Surrogate-model predictions

At the ML-estimated HSE06 level, the B_Mg–N_i pair in MgO (remark: shallow levels aren't counted) shows a (4+/3+) charge transition level above the VBM of 0.62 eV. At the ML-estimated HSE06 level, the Cl_i–Cr_i pair in α-Al2O3 in R-3c, #167 (remark: shallow levels aren't counted) shows a (3+/2+) charge transition level above the VBM of 2.23 eV. At the estimated HSE06 level, the Sn_Si–Cu_i pair in 4H-CSi (remark: shallow levels aren't counted) shows a (+/-) charge transition level above the VBM of 2.64 eV. According to ML-estimated HSE06, the Be_Mo–Ti_Mo pair in molybdenite (MoS2) in P6_3/mmc, #194 (remark: shallow levels aren't counted) has an acceptor ionization energy (0/-) of 0.03 eV.